Estimated by a model fitted to DFT

Within ML-predicted DFT (r2SCAN), nitrogen interstitial migration in wurtzite zinc oxide (q=-1) is found to have a migration barrier of 1.57 eV. Within surrogate DFT (r2SCAN), V_F-mediated Cl_F diffusion in fluorite-type calcium fluoride (q=+1) is found to have a migration barrier of 1.9 eV. Se migration by the interstitial mechanism in TiO2 [P42/mnm] (rutile, charge +2) was studied in ML-DFT (r2SCAN), where its migration barrier equals 1.06 eV. Within ML-predicted DFT (r2SCAN), V_Si-mediated Sc_Si diffusion in 4H-silicon carbide (q=-1) is found to have a migration barrier of 4.02 eV. Within ML-predicted hybrid DFT (HSE06), antimony interstitial migration in rhombohedral lithium tantalate (q=-1) is found to have a migration barrier of 0.71 eV. Phosphorus interstitial migration in rutile germanium dioxide (q=-1) was studied in ML-DFT (r2SCAN), where its migration barrier equals 1.56 eV. Palladium interstitial migration in monoclinic zirconia (q=+3) was studied in ML-predicted hybrid DFT (HSE06), where its migration barrier equals 3.41 eV. Within ML-hybrid DFT (HSE06), helium interstitial migration in β-gallium oxide (q=0) is found to have a migration barrier of 0.54 eV.